Surrogate-model predictions

Crystal; Theory; Interfacial work of separation [J/m²]
P-421c Pd4S(100) on Pnma PtGe(001); ML-estimated r2SCAN+rVV10; 3.3